InCuF₄ (I4/mcm)
functional: ML-r²SCAN
ν: 0.363

TeSe3O (P1)
functional: ML-r2SCAN+rVV10
vibrational free energy at 1000 K: -433 meV atom⁻¹

YMgGa₃O₇ (Cmme)
functional: ML-r2SCAN shifted to the HSE06 gap
Abbe coefficient: 42.5

TlLuGeS₃ (P2₁/m)
functional: ML-r2SCAN+rVV10
E(VB) − E(VB−1): 0.709 eV

Cs₂TiBr₅F (I4mm)
functional: ML-HSE
bandgap calculated with spin–orbit coupling (SOC): 2.55 eV

Ba₂Co₂Si₂C (C2/m)
functional: ML-r²SCAN
worst-axis resistivity scaling figure of merit ρ0 × λ: 63 ×10⁻¹⁶ Ω m²

MgPd₂Pt (P4/mmm)
functional: ML-r²SCAN
absorptive part of the interband relative permittivity at 2 eV: 16.6

AgPmTeS (Cc)
functional: ML-r2SCAN+rVV10 and r2SCAN
polaron effective mass mp* (holes): 0.47 m_0